ML-r²SCAN gives Ho3ErMg4In4 (P-1) a D(EF) with spin-orbit interaction of 0.37 per eV per atom.

ML-r²SCAN predicts that La4AgGeO (Cmcm) has a D(EF) with spin-orbit interaction of 0.61 per eV per atom.

ML-r²SCAN predicts that MnCuPt2 (I4/mmm) has a D(EF) with spin-orbit interaction of 0.43 per eV per atom.

ML-r²SCAN gives Ba6IrPd2Pt (R3) a D(EF) with spin-orbit interaction of 0.64 per eV per atom.

ML-r²SCAN predicts that AgPd2(PO4)2 (Fddd) has a D(EF) with spin-orbit interaction of 0.32 per eV per atom.

ML-r2SCAN+rVV10 gives InSnOS2 (P4/nmm) a D(EF) with spin-orbit interaction of 0.19 per eV per atom.

ML-r²SCAN predicts that Ca5Cr3CuAg15 (P-1) has a D(EF) with spin-orbit interaction of 0.35 per eV per atom.

ML-r²SCAN predicts that Sr2Sc3Si3P2Ir8 (I41md) has a D(EF) with spin-orbit interaction of 0.36 per eV per atom.